CrTaSb in I4/mmm | ML-DFT (PBEsol) | mass per unit volume 10.9 g/cm³
Bi11V4O25 in P1 | ML-r2SCAN+U | mass per unit volume 7.85 g/cm³
La6Ta3Zn3SiSnAu2 in P-6m2 | ML-r2SCAN meta-GGA | mass per unit volume 8.82 g/cm³
Ba3LaIn2O4 in P2_1/m | ML-r2SCAN meta-GGA | mass per unit volume 5.88 g/cm³
La2AlWN5 in P2_12_12_1 | ML-HSE06 hybrid DFT | mass per unit volume 7.11 g/cm³
K2EuF5 in Pnma | ML-r2SCAN+rVV10 | mass per unit volume 4.30 g/cm³
Na2Sr9Nb17P3O48 in Pbcm | ML-r2SCANh | mass per unit volume 5.06 g/cm³
CaMgIn4Mo2N8 in Cmc2_1 | ML-r2SCAN meta-GGA | mass per unit volume 6.19 g/cm³